Estimates for ideal, clean interfaces

Fm-3m Rh(110) on Pbcn Mo2C(010) by ML-estimated r²SCAN+rVV10 => work of separation 4.95 J/m²
hexagonal Si3N4(11-20)/cubic Li2Se(110) by ML-estimated r²SCAN+rVV10 => work of separation 1.56 J/m²
α-NdB3O6(10-1)/tetragonal Cu2CdGeSe4(001) by ML-estimated r²SCAN+rVV10 => work of separation 0.36 J/m²
cubic RuAl(110)/orthorhombic YFeO3(100) by ML-estimated r²SCAN+rVV10 (remark: this method failed a lab check: work of separation) => work of separation 2.35 J/m²
tetragonal AlGaAs2(100) [zincblende (110)]/cubic MgAl2O4(110) by ML-estimated r²SCAN+rVV10 => work of separation 1.59 J/m²
rhombohedral Y2C(10-14)/tetragonal Mo5Ge3(110) by ML-estimated r²SCAN+rVV10 => work of separation 2.63 J/m²
cubic Laves phase ScNi2(100)/layered LiNbO2(0001) by ML-estimated r²SCAN+rVV10 (remark: this method failed a lab check: work of separation) => work of separation 1.87 J/m²
tetragonal YB4(001)/monoclinic InNbO4(010) by ML-estimated r²SCAN+rVV10 (remark: this method failed a lab check: work of separation) => work of separation 2.77 J/m²
Pm-3m Sc3InN(110) on Pm-3m LaZn(110) by ML-estimated r²SCAN+rVV10 => work of separation 2.27 J/m²
tetragonal TaTe4(100)/cubic PrH2(111) by ML-estimated r²SCAN+rVV10 => work of separation 1.16 J/m²
tetragonal MnIr(112)/cubic SrTiO3(100) by ML-estimated r²SCAN+rVV10 (remark: this method failed a lab check: work of separation) => work of separation 1.88 J/m²
cubic MgAg(100)/rhombohedral SrNiF6(11-20) by ML-estimated r²SCAN+rVV10 (remark: this method failed a lab check: work of separation) => work of separation 5.25 J/m²